Estimates, from a fitted model

ML-estimated hardness H [GPa]:
Pt0.7Rh0.3: 0.83
HgCo: 1.86
Bi2CoS4: 1.49
Hf0.76Nb0.24B2: 21.0
Sc3Ta6Al5Ni3O30: 12.5
Tb2VO4: 10.1
Ti2Sc0.59Sn0.41Si: 9.7
H2PN: 1.88
Zr2Ir0.48Mn0.52: 5.5
Ti0.92V0.08C: 31.4
B3Pt5: 7.7
RbH2AsO4: 1.41
Ni2Ga2Ge: 5.7
MoSi: 11.2
TaMoAu2: 3.19
Mg4Au7: 2.84